Machine-learning estimates, not calculations

- 4H-SiC (P63mc), C on Si's site next to Ti on Si's site: estimated DFT-HSE06 complex binding energy for (C_Si-Ti_Si)⁻¹ formed from C_Si⁰ + Ti_Si⁻¹ (isolated defects minus complex) 0.26 eV
- rutile TiO2 (P42/mnm), Mg on Ti's site next to Sn on Ti's site: ML-estimated DFT-HSE06 complex binding energy for (Mg_Ti-Sn_Ti)⁻² formed from Mg_Ti⁻² + Sn_Ti⁰ (isolated defects minus complex) -0.06 eV
- wurtzite gallium(III) nitride (P6₃mc, #186), complex formed by N-site C and the N self-interstitial: ML-estimated DFT-HSE06 complex binding energy for (C_N-Nᵢ)⁰ formed from C_N⁻¹ + Nᵢ⁺¹ (isolated defects minus complex) 1.38 eV
- monoclinic hafnia (P2₁/c, #14), complex formed by Hf-site Na and Li at an interstitial site: ML-estimated DFT-HSE06 complex binding energy for neutral pair from neutral constituents (isolated defects minus complex) 5.39 eV
- diamond-cubic germanium (Fd3̄m, #227), complex formed by Be at an interstitial site and Cu at an interstitial site: estimated DFT-HSE06 complex binding energy for Fermi level at the conduction band minimum (isolated defects minus complex) 0.62 eV
- h-boron nitride, complex formed by B-site Ge and the N self-interstitial: surrogate DFT-HSE06 complex binding energy for Fermi level at the conduction band minimum (isolated defects minus complex) 0.2 eV
- α-stannous oxide (P4/nmm, #129), complex formed by Sn-site K and Sn-site Zr: ML-estimated DFT-HSE06 complex binding energy for (K_Sn-Zr_Sn)⁻¹ formed from K_Sn⁻¹ + Zr_Sn⁰ (isolated defects minus complex) -0.01 eV
- HZO (Pc, #7), complex formed by Zr-site La and Hf-site Sc, ordered alloy phase: estimated DFT-HSE06 complex binding energy for Fermi level in the middle of the gap (isolated defects minus complex) -0.1 eV